According to ML-DFT (r2SCAN), a neutral P vacancy (V$_{\mathrm{P}}$) in Ta$_5$B$_3$P (No. 193) (in the phosphorus-rich limit) has a defect formation energy of 1.99 eV.
At the ML-DFT (r2SCAN) level, Ba$_2$IrO$_6$ (111) (No. 225) shows a γ$_{surf}$ of 0.36 J/m².
According to ML-DFT (r2SCAN), Sc$_3$Pa$_2$Ge$_8$ (061) (No. 65) has a work function φ of 4.01 eV.
At the ML-r2SCAN+rVV10 level, C$_{13}$H$_{10}$N$_4$ (No. 38) shows an electron effective mass of 4.0 m0.
According to ML-r2SCAN+rVV10, non-crystalline Ta$_{0.54}$Al$_{0.28}$Si$_{0.18}$O$_x$ (remark: a learned potential made the glass) has a ΔE$_{form}$ of -3.04 eV atom⁻¹.
According to ML-r2SCAN+rVV10 with HSE06 band edges, Cmce Bi2TeO6(010) on P42/mnm MnF2(100) has a valence band offset ΔE$_v$ (positive if lower in MnF$_2$) of -0.73 eV.
At the ML-r2SCAN+rVV10 level, BaSr2Te3 (Immm) (remark: without LO-TO splitting) shows a highest Γ-point phonon frequency of 133 1/cm.
At the ML-hybrid DFT (HSE06) level, RaZnGaF$_7$ (No. 14) shows an optical dielectric constant of 2.29.
According to ML-r2SCAN+rVV10, amorphous Cd51Ti49 oxide (remark: a learned potential made the glass) has a modulus of elasticity of 96 GPa.
According to ML-DFT (r2SCAN), non-crystalline silicon aluminum tantalum oxynitride (Si$_{0.6}$Al$_{0.25}$Ta$_{0.15}$O$_{1.542}$N$_{0.272}$) (remark: a learned potential made the glass) has an energy of formation per atom of -2.62 eV atom⁻¹.
At the ML-r2SCAN+rVV10 level, PdZrSe$_3$ (No. 11) (remark: without LO-TO splitting) shows a highest Γ-point phonon frequency of 259 1/cm.
At the ML-DD-RSH-CAM level, Cu vacancy in Cu2InGaS4 (I-42m) (remark: further charges may be stable) shows an acceptor level (−1/0) above E$_v$ of 0.19 eV.
According to ML-DFT (r2SCAN), the crystalline MoVN$_2$–a-HfSiO$_4$ interface, interfacial oxygen 7 nm⁻² (remark: a learned potential made the glass) has an unrelaxed W$_{sep}$ of 2.11 J/m².
At the ML-DFT (r2SCAN) level, KCuSi$_2$Bi$_3$Pt$_3$ (No. 11) shows a heat of formation of -0.39 eV atom⁻¹.
At the ML-hybrid DFT (HSE06) level, GeRuO$_4$ (No. 14) shows an optical dielectric constant of 6.56.
According to ML-hybrid DFT (HSE06), a Sr atom occupying an Ag lattice site (Sr$_{\mathrm{Ag}}$) in AgIn$_5$S$_8$ (No. 216) (remark: further charges may be stable) has a donor level (0/+1) above E$_v$ of 0.90 eV.